Th$_2$S$_5$ (space group Pbcn), fluorine dopant on a sulfur site, at the chemical potential limit most favorable to the defect
functional: ML-r2SCAN with HSE06 band edges
remark: further charges may be stable
defect formation energy with E$_F$ halfway between the VBM and CBM: 1.34 eV

BaSrCa$_2$S$_2$Se$_2$ (space group P3m1), calcium monovacancy, at the chemical potential limit most favorable to the defect
functional: ML-r2SCAN with HSE06 band edges
remark: further charges may be stable
defect formation energy with E$_F$ halfway between the VBM and CBM: 1.29 eV

NaZnGaTe3 (space group C2221), interstitial H
functional: an ML model of the study of a defect (r2SCAN+rVV10, against HSE06's band edges)
remark: further charges may be stable
defect formation energy at mid-gap under the most favorable growth conditions: 1.75 eV

BaSi$_2$ (space group Pnma), arsenic dopant on a silicon site, at the chemical potential limit most favorable to the defect
functional: ML-r2SCAN with HSE06 band edges
remark: further charges may be stable
defect formation energy with E$_F$ halfway between the VBM and CBM: 0.70 eV